Estimated by a model fitted to DFT

## cubic V$_{3}$Sb(100) on monoclinic TaAs$_{2}$(20$\bar{1}$)
ML-predicted r2SCAN+rVV10 results
work of separation W$_{sep}$: 3.05 J m-2

## I4/mmm Ba3In2O6(001) on Pn-3m Ag2O(100)
ML-predicted r2SCAN+rVV10 results
work of separation W$_{sep}$: 1.23 J m-2

## tetragonal Mo$_{2}$B(101) on tetragonal Ta$_{2}$B(211)
ML-predicted r2SCAN+rVV10 results
work of separation W$_{sep}$: 5.85 J m-2

## Pm-3m ScAl3(100) on Fm-3m Co2MnGa(111)
ML-predicted r2SCAN+rVV10 results
work of separation W$_{sep}$: 4.33 J m-2

## hexagonal Nb$_{3}$Se$_{4}$(10$\bar{1}$0) on orthorhombic Ca$_{2}$SnO$_{4}$(101)
ML-predicted r2SCAN+rVV10 results
remark: this method failed a lab check: work of separation
work of separation W$_{sep}$: 1.59 J m-2

## cubic TiIr$_{3}$(100) on cubic ZrIr$_{3}$(110)
ML-predicted r2SCAN+rVV10 results
work of separation W$_{sep}$: 5.43 J m-2

## trigonal BaZnO$_{2}$(10$\bar{1}$0) on cubic InSb(110)
ML-predicted r2SCAN+rVV10 results
work of separation W$_{sep}$: 1.03 J m-2

## Mg(0001) on GeO2(0001) (quartz structure)
ML-predicted r2SCAN+rVV10 results
remark: this method failed a lab check: a work of adhesion's change between two substrates
work of separation W$_{sep}$: 0.4 J m-2

## CsCl-type NdHg(111) on cubic VH$_{2}$(111)
ML-predicted r2SCAN+rVV10 results
work of separation W$_{sep}$: 2.03 J m-2

## trigonal TiSe$_{2}$(0001) on D0a TaNi$_{3}$(010)
ML-predicted r2SCAN+rVV10 results
work of separation W$_{sep}$: 2.12 J m-2

## Fm-3m Al(110) on Cmcm ZrGe2(010)
ML-predicted r2SCAN+rVV10 results
work of separation W$_{sep}$: 2.4 J m-2

## P-3m1 Ta2C(0001) on Cmcm ScGe2(010)
ML-predicted r2SCAN+rVV10 results
work of separation W$_{sep}$: 4.71 J m-2

## Tl(0001) deposited on rock salt-type ZrN(110)
ML-predicted r2SCAN+rVV10 results
remark: this method has passed no lab check, and failed one on pairs that react
work of separation W$_{sep}$: 1.64 J m-2

## TiSi2-type RuAl$_{2}$(101) on orthorhombic TlAgTe(100)
ML-predicted r2SCAN+rVV10 results
work of separation W$_{sep}$: 1.15 J m-2

## tetragonal W$_{5}$Si$_{3}$(101) on rock-salt LiI(110)
ML-predicted r2SCAN+rVV10 results
remark: this method failed a lab check: work of separation
work of separation W$_{sep}$: 0.7 J m-2

## hexagonal WC(10$\bar{1}$0) on tetragonal Ba$_{2}$ZrO$_{4}$(110)
ML-predicted r2SCAN+rVV10 results
remark: this method failed a lab check: work of separation
work of separation W$_{sep}$: 1.36 J m-2

## pyrochlore Bi$_{2}$Ir$_{2}$O$_{7}$(110) on orthorhombic Cu$_{2}$GeTe$_{3}$(010)
ML-predicted r2SCAN+rVV10 results
work of separation W$_{sep}$: 0.98 J m-2

## Bi(0001) deposited on rock salt-type KBr(001)
ML-predicted r2SCAN+rVV10 results
remark: this method failed a lab check: a work of adhesion's change between two substrates
work of separation W$_{sep}$: 0.24 J m-2

## Fd-3m Si(100) on Pnma Sb2S3(101)
ML-predicted r2SCAN+rVV10 results
work of separation W$_{sep}$: 1.62 J m-2

## cubic V$_{3}$Ge(111) on cubic YB$_{6}$(111)
ML-predicted r2SCAN+rVV10 results
work of separation W$_{sep}$: 3.3 J m-2

## Tl(0001) on Al2O3(11−20) (corundum structure)
ML-predicted r2SCAN+rVV10 results
remark: this method failed a lab check: a work of adhesion's change between two substrates
work of separation W$_{sep}$: 0.53 J m-2

## P63/mmc Ti(10-10) on I4/mmm TiH2(101)
ML-predicted r2SCAN+rVV10 results
work of separation W$_{sep}$: 3.15 J m-2

## wurtzite-derived Mg$_{2}$PN$_{3}$(100) on rhombohedral La$_{4}$Ti$_{3}$O$_{12}$(01$\bar{1}$2)
ML-predicted r2SCAN+rVV10 results
work of separation W$_{sep}$: 1.68 J m-2

## trigonal CuScS$_{2}$(11$\bar{2}$0) on sodalite-type Ca$_{4}$Al$_{6}$O$_{13}$(100)
ML-predicted r2SCAN+rVV10 results
work of separation W$_{sep}$: 1.04 J m-2

## Ni(111) deposited on orthorhombic perovskite-type LaGaO$_{3}$(120)
ML-predicted r2SCAN+rVV10 results
remark: this method failed a lab check: a work of adhesion's change between two substrates
work of separation W$_{sep}$: 1.54 J m-2

## cubic TiNiSn(110) on orthorhombic Ag$_{2}$SeO$_{4}$(011)
ML-predicted r2SCAN+rVV10 results
work of separation W$_{sep}$: 2.6 J m-2

## cubic PtAl(100) on fcc Rh(111)
ML-predicted r2SCAN+rVV10 results
work of separation W$_{sep}$: 3.67 J m-2

## AlB2-type ThNi$_{2}$(0001) on fcc Au(111)
ML-predicted r2SCAN+rVV10 results
work of separation W$_{sep}$: 3.07 J m-2

## tetragonal AlInP$_{2}$(100) [zincblende (110)] on defect chalcopyrite ZnAl$_{2}$Te$_{4}$(100)
ML-predicted r2SCAN+rVV10 results
work of separation W$_{sep}$: 0.24 J m-2

## orthorhombic Zr$_{2}$Se(010) on half-Heusler TmNiSb(110)
ML-predicted r2SCAN+rVV10 results
remark: this method failed a lab check: work of separation
work of separation W$_{sep}$: 2.27 J m-2

## monoclinic CuAl(001) on hexagonal K$_{3}$Sb(0001)
ML-predicted r2SCAN+rVV10 results
remark: this method failed a lab check: work of separation
work of separation W$_{sep}$: 1.02 J m-2

## cubic Yb(111) on cubic V$_{3}$Si(100)
ML-predicted r2SCAN+rVV10 results
work of separation W$_{sep}$: 2.43 J m-2